Machine-learning estimates, not calculations

## monoclinic ZrO2 [P21/c], Nb on Zr's site next to interstitial Cl
estimated HSE results
pairing energy ((Nb<sub>Zr</sub>-Cl<sub>i</sub>)<sup>2+</sup> formed from Nb<sub>Zr</sub><sup>+</sup> + Cl<sub>i</sub><sup>+</sup>, energy cost of separating the pair): -0.08 eV

## wurtzite GaN [P63mc], Li on Ga's site next to interstitial Na
ML-estimated HSE results
pairing energy ((Li<sub>Ga</sub>-Na<sub>i</sub>)<sup>+</sup> formed from Li<sub>Ga</sub><sup>0</sup> + Na<sub>i</sub><sup>+</sup>, energy cost of separating the pair): 0.62 eV

## 4H-SiC, P<sub>Si</sub>-V<sub>Si</sub>
ML-HSE results
pairing energy (Fermi energy at the valence band edge, energy cost of separating the pair): 0.03 eV

## diamond cubic Si [No. 227], Ni<sub>Si</sub>-Pt<sub>Si</sub>
surrogate HSE results
pairing energy ((Ni<sub>Si</sub>-Pt<sub>Si</sub>)<sup>+</sup> formed from Ni<sub>Si</sub><sup>0</sup> + Pt<sub>Si</sub><sup>+</sup>, energy cost of separating the pair): 1.1 eV